ML estimates for materials that may not exist (not calculations):

Calculations on Pt (110)/BaZnO₂ (10-10) with ML-r2SCAN+rVV10 (remark: this method failed a lab check) yield a work of separation of 2.0 J/m².
Calculations on Rh (100)/ZnSe (110) with ML-r2SCAN+rVV10 (remark: this method failed a lab check) yield a work of separation of 2.2 J/m².
With ML-r2SCAN+rVV10, we obtain for BaMg₂Bi₂ (10-11)/CuAu (101) (remark: this method failed a lab check) a work of separation of 1.3 J/m².
Calculations on Ba₄As₂O (001)/AgInO₂ (01-12), lattice match 3 with ML-r2SCAN+rVV10 (remark: this method failed a lab check) yield a work of separation of 1.1 J/m².